{"compound": "tetragonal CuHf4Ge", "space_group": "I422, #97", "system": "(111) surface plane", "method": "ML-RPBE", "adsorption energy of H by RPBE [eV]": -1.0}
{"compound": "rhombohedral ordered ZnTe0.5Se0.5", "space_group": "R3m, #160", "system": "F dopant on a Se site, in the growth that favours it most", "method": "ML-r²SCAN+rVV10 with HSE06 band edges", "remark": "further charges may be stable", "formation energy with Fermi level in mid gap [eV]": 1.5}
{"compound": "tetragonal C4H6ClLiN2", "space_group": "I-4m2, #119", "method": "ML-r²SCAN+rVV10", "predicted band gap [eV]": 5.3}
{"compound": "triclinic Si4PdPb6Se15", "space_group": "P-1, #2", "method": "ML-r²SCAN+rVV10", "mean electron effective mass [electron masses]": 2.4}
{"compound": "Ti2AlC/CdTe(001) contact", "method": "ML-r²SCAN", "interface energy [J/m²]": -0.2}
{"compound": "Ag2BYS4", "space_group": "I-4", "method": "ML-r²SCAN", "bulk modulus [GPa]": 71}
{"compound": "orthorhombic BeCdS2", "space_group": "P212121, #19", "system": "(100) surface plane", "method": "ML-r²SCAN+rVV10", "surface energy [J/m²]": 0.6}
{"compound": "V4Mg3In", "space_group": "P4/mmm", "method": "ML-r²SCAN", "plasma frequency [eV]": 2.5}